Surrogate-model predictions

KMgF3 (100) covered by NaLuS2 (10-14)
functional: ML-r2SCAN+rVV10
work of separation: 0.9 J/m²

LuIr2 (110) covered by Bi3Se4 (0001)
functional: ML-r2SCAN+rVV10
work of separation: 2.4 J/m²

CuAl2 (101) covered by MgPd (100)
functional: ML-r2SCAN+rVV10
work of separation: 3.5 J/m²

LaMg3 (111) covered by Ta2N (0001)
functional: ML-r2SCAN+rVV10
work of separation: 3.2 J/m²

Li2CeP2 (0001) covered by CrB (010)
functional: ML-r2SCAN+rVV10
remark: this method failed a lab check: work of separation
work of separation: 2.1 J/m²

LaSb (100) covered by TiAl3 (001)
functional: ML-r2SCAN+rVV10
work of separation: 1.6 J/m²

I4/mmm TiAl3(001) on Im-3m Cs(100)
functional: ML-r2SCAN+rVV10
work of separation: 0.7 J/m²

Pm-3m TiRe(110) on P63/mmc Pm(0001)
functional: ML-r2SCAN+rVV10
work of separation: 3.2 J/m²

Ni2B (101) covered by Pd (111)
functional: ML-r2SCAN+rVV10
remark: this method has passed no lab check, and failed one on pairs that react
work of separation: 4.1 J/m²

LiI (100) covered by GaSb (100)
functional: ML-r2SCAN+rVV10
work of separation: 0.4 J/m²

Fm-3m LiH(100) on Pm-3m BaSnO3(110)
functional: ML-r2SCAN+rVV10
work of separation: 0.9 J/m²

Fe (110) covered by PdGe (011)
functional: ML-r2SCAN+rVV10
work of separation: 2.9 J/m²

HgI2 (001) covered by Mg (10-10)
functional: ML-r2SCAN+rVV10
remark: this method failed a lab check: work of separation
work of separation: 1 J/m²

Pr2O2Se (01-11) covered by Fe (100)
functional: ML-r2SCAN+rVV10
remark: this method failed a lab check: work of separation
work of separation: 1.7 J/m²

Fm-3m NiSi2(111) on I4/mmm SrGa4(101)
functional: ML-r2SCAN+rVV10
work of separation: 1.6 J/m²

Gd2Ti2O7 (110) covered by Pd7Se4 (010)
functional: ML-r2SCAN+rVV10
remark: this method failed a lab check: work of separation
work of separation: 1 J/m²